# Predictions of a model fitted to DFT for materials that may not exist (not calculations)

the Ni3Si (111)/CuGaSe2 (101) interface was studied in ML-r2SCAN+rVV10 (remark: this method failed a lab check), where its ideal work of separation (W_sep) equals 1.6 J/m2.

Within ML-DFT (r2SCAN), the CuAu3Al(131) surface (space group Cmcm, orthorhombic) is found to have a surface energy of 1.0 J/m2.

Within ML-r2SCAN+rVV10 with HSE06 band edges, the SrF2 (111)/LaSeF (0001) interface is found to have an Ev(SrF2) - Ev(LaSeF) of -4.6 eV.

La3Gd3As2PF6 (space group Pmmm, orthorhombic) was studied in ML-r2SCAN+U, where its E_f equals -3.1 eV per atom.

Within ML-r2SCAN+rVV10 with HSE06 band edges, an yttrium-on-cadmium substitution (YCd) in ordered CdSe0.2S0.8 (space group R3m, rhombohedral) (remark: further charges may be stable) is found to have a (1+/0) donor level above the valence band of 1.7 eV.

Within ML-hybrid DFT (HSE06), the AgCu3O2(110) surface (space group I4_132, cubic) (from the bulk band edges) is found to have an IP of 5.5 eV.

Within ML-DFT (r2SCAN), Y8WSi7O28 (space group Cm) is found to have an electron effective mass of 11 mₑ.

Hf3Ta3Al2N4 (space group P6_3/mmc, hexagonal) was studied in ML-DFT (r2SCAN), where its estimated band gap Eg equals 0.0 eV.

the interface of Al0.5625Ga0.4375As0.875Sb0.125 with InxAl1−xAs (x = 0.5), strained to InP (001) was studied in ML-HSE06 + spin-orbit coupling (remark: this method failed a lab check), where its Ec(In0.5Al0.5As) - Ec(Al0.5625Ga0.4375As0.875Sb0.125) equals -0.2 eV.

Within ML-r2SCAN+rVV10 with HSE06 band edges, P6/mmm YGa2(11-20) on P-4m2 InGaAs2(100) [zincblende (110)] (remark: this method failed a lab check) is found to have a Schottky barrier to the conduction band of -0.1 eV.

Mg3Ti2Te12Rh6 (space group P2_1/c, monoclinic) was studied in ML-DFT (r2SCAN), where its Drude plasma frequency equals 1.4 eV.

Sr3Y2O5Br2 (space group I4/mmm) was studied in ML-DFT (r2SCAN), where its estimated band gap Eg equals 4.3 eV.

the interface of In0.5625Al0.0625Ga0.375As with In0.1875Al0.8125As0.6875Sb0.3125, strained to InP (110) was studied in ML-HSE06 + spin-orbit coupling (remark: this method failed a lab check), where its Ec(In0.1875Al0.8125As0.6875Sb0.3125) - Ec(In0.5625Al0.0625Ga0.375As) equals 0.9 eV.

KCs2Ni2F7 (space group I4/mmm, tetragonal) was studied in ML-r2SCAN+U, where its effective mass of a hole (m*h) equals 15 mₑ.

Within ML-DFT (r2SCAN), Mn5Si3 (space group Cmmm) is found to have an E_f of -0.3 eV per atom.

the WP3(10-1) surface (space group C2/m, monoclinic) was studied in ML-DFT (r2SCAN), where its workfunction equals 5.1 eV.